Surrogate-model predictions for materials that may not exist (not simulated directly).

We ran ML-r2SCAN+rVV10 on C₁₅H₁₉NO₃S in P1̄ and found that its formation energy with spin-orbit coupling is -0.21 eV/atom. When AuPd₂Pt₅ in Fmmm is calculated with ML-DFT-r2SCAN, the formation energy with spin-orbit coupling is 0.00 eV/atom. We ran ML-DFT-r2SCAN on ZnNiS₂O₆ in Cmmm and found that its formation energy with spin-orbit coupling is -1.32 eV/atom. We ran ML-DFT-r2SCAN on Bi₈Sb in I4/mmm and found that its formation energy with spin-orbit coupling is 0.11 eV/atom. When CsTlHg₂Cl₆ in C2/c is calculated with ML-r2SCAN+rVV10, the formation energy with spin-orbit coupling is -1.21 eV/atom. We ran ML-DFT-r2SCAN on Y₃Mg₂In₉ in Immm and found that its formation energy with spin-orbit coupling is -0.38 eV/atom. When Bi2InO4Cl in P4/mmm is calculated with ML-DFT-r2SCAN, the formation energy with spin-orbit coupling is -1.42 eV/atom. When Hf3Bi in P42/n is calculated with ML-r2SCAN+rVV10, the formation energy with spin-orbit coupling is -0.14 eV/atom.